# Values estimated by a neural network for real and hypothetical materials (not first-principles results)

When HfGaTiN$_3$ (P$\bar{4}$2m) is calculated with ML-PBEsol, the heat of formation is -1.25 eV/atom.
When BaSc$_2$S$_4$ (Fd$\bar{3}$m) is calculated with ML-r²SCAN, the isotopically pure average lattice thermal conductivity at room temperature (r2SCAN, BTE) is 2.91 W/mK.
When Mo$_3$Co in contact with Al$_2$O$_3$ is calculated with ML-r²SCAN (remark: a learned potential made the glass; this method failed a lab check), the gate electrode EWF is 4.04 eV.
When SrGeN$_2$ (P4/nmm) is calculated with ML-PBEsol, the heat of formation is -0.54 eV/atom.
When the GaSb(110)/ScCu$_2$Ga interface is calculated with ML-r2SCAN with HSE06 band edges (remark: this method failed a lab check), the Φ$_{Bn}$ is 0.16 eV.
When Ag and Au on each other's sites in YAuAg (P$\bar{6}$2m) (charge: 0) is calculated with ML-r²SCAN, the antisite pair formation energy (nearby sites) is 0.31 eV.
We ran ML-r²SCAN on the AlGaN$_2$(10$\bar{1}$0)/Mo$_2$B interface and found that its interfacial energy per unit area (γ$_{int}$) is 2.38 J/m^2.
When Al$_3$P$_4$Au$_3$Se$_3$S$_8$ (P2$_1$) (at 300 K) is calculated with ML-r2SCAN+rVV10, the κ$_L$ (isotopically pure) is 0.65 W/mK.
When NaSbO3/CaSnO3 on KTaO3(001) is calculated with an ML model of a dielectric-dependent hybrid + spin-orbit coupling (remark: this method failed a lab check), the band offset CBM(CaSnO$_3$) − CBM(NaSbO$_3$) is 1.85 eV.
When SrO$_2$(001) contacted by Co$_2$Si(100) is calculated with ML-r2SCAN+rVV10 with HSE06 band edges (remark: this method failed a lab check), the Φ$_{Bn}$ is 3.31 eV.
When CuAlS$_2$(110) deposited on Ag$_2$O(110) is calculated with ML-r2SCAN+rVV10 with HSE06 band edges, the band offset VBM(CuAlS$_2$) − VBM(Ag$_2$O) is -0.02 eV.
When V8N (P42/mnm) is calculated with ML-r²SCAN, the shear modulus μ is 68 GPa.